Neither calculated nor measured, every value below is a machine-learned model's estimate of what the named method would find. Some random noise has been added.

In this work, the defect-pair binding energy for GaN (P63mc) containing the Br_N substitutional defect and the vanadium-on-Ga substitution as nearest neighbours (remark: all defects neutral) at the surrogate HSE06 level is 0.93 eV.
Based on surrogate HSE06, the pair binding strength (energy by which the neutral pair lies below its separate neutral constituents) for one Mn atom in an interstitial position immediately neighbouring C on the Ga sublattice in β-Ga2O3 is estimated at 2.7 eV.
For Cu2O (Pn-3m) containing the Sc_i defect and a single Cl atom replacing O as nearest neighbours, the neutral complex binding energy at the surrogate HSE06 level of theory is about 0.3 eV.
If surrogate HSE06 is used for substitutional Li on the W site adjacent to one Ti atom adsorbed on the sheet in monolayer WSe2, the resulting pair binding energy (energy of the isolated neutral defects minus that of the neutral pair) is 5.6 eV.
We consider the first-neighbour pair formed by substitutional Bi on the O site and the La monovacancy in hexagonal La2O3, for which the surrogate HSE06 binding energy (neutral pair relative to its separate neutral parts, positive if bound) is about 4.3 eV.
The pairwise binding energy obtained with surrogate HSE06 for a pair of adjacent defects in wurtzite AlN comprising an interstitial Al atom and Re substituting for Al (remark: all defects neutral) is 0.1 eV.
With exchange and correlation described by surrogate HSE06, the pair stabilization energy (energy saved by combining two neutral defects into a neutral complex) for a complex of Ba occupying one N site and one Mg atom in place of a host N atom at nearest-neighbour separation in Si2N2O is about 1.36 eV.
